Estimated by a model fitted to DFT

* pyrite-type PdAs2 (100)/tetragonal Hf3Te2 (001): estimated r2SCAN+rVV10 interface separation energy 0.44 J m⁻²
* CaCu5-type ThIr5 (0001)/cubic RbCaF3 (100): estimated r2SCAN+rVV10 (remark: this method failed a lab check: work of separation) interface separation energy 0.91 J m⁻²
* orthorhombic RuB2 (100)/rhombohedral AlF3 (0001): estimated r2SCAN+rVV10 (remark: this method failed a lab check: work of separation) interface separation energy 0.97 J m⁻²
* rhombohedral PdCoO2 (01-12)/D03 LaMg3 (111): estimated r2SCAN+rVV10 interface separation energy 3.06 J m⁻²
* tetragonal Bi2OS2 (001)/tetragonal La2O2Te (102): estimated r2SCAN+rVV10 interface separation energy 0.63 J m⁻²
* B2 TiTc (100)/1T'-MoTe2 (001): estimated r2SCAN+rVV10 interface separation energy 2.09 J m⁻²
* orthorhombic TiSi (110)/cubic MgAg (110): estimated r2SCAN+rVV10 interface separation energy 1.77 J m⁻²
* Cmcm YSi(001) on P63/mcm Sc5Ge3(0001): estimated r2SCAN+rVV10 interface separation energy 2.05 J m⁻²